Estimated by a model fitted to DFT

Q: What does ML-estimated HSE06 give for Sb in place of one Ga atom paired with a C atom at an interstitial site in zinc-blende GaAs?
A: The energy gain upon Sb_Ga(+2) + C_i(0) → Sb_Ga–C_i(+2) is 0.25 eV.

Q: What does ML-estimated HSE06 give for the 1NN complex of a single Na atom replacing Zn with Mg occupying one In site in crystalline InGaZnO4, with Ga and Zn ordered in rows?
A: The charge-conserving binding energy for Mg_In(0) + Na_Zn(-1) → Mg_In–Na_Zn(-1) is 0.23 eV.